Predictions of a model fitted to DFT for possibly hypothetical materials (not calculations).

* a-Si0.57Al0.26Zr0.11B0.06O0.41N0.95: ML-r²SCAN with HSE06's shift (remark: a learned potential made the glass; this method failed a lab check) predicted Tauc-plot optical bandgap 3.7 eV
* TiGa7Si8O28 [P1, no. 1]: ML-r2SCAN meta-GGA predicted band gap Eg 1.1 eV
* interface of LaGaxSc1−xO3 (x = 0.75) with SrHfO3 on a (001) LaAl0.75Sc0.25O3 substrate: an ML model of a dielectric-dependent hybrid+SOC (remark: this method failed a lab check) band offset CBM(second layer) − CBM(first layer) -0.5 eV
* Ni5Al6O14 [C2/m, no. 12], nickel-site vacancy (V_Ni), at the defect's most favorable μ limit: ML-r²SCAN+rVV10 with HSE06 band edges (remark: further charges may be stable) ΔHf (EF = E_VBM + Eg/2) 0.4 eV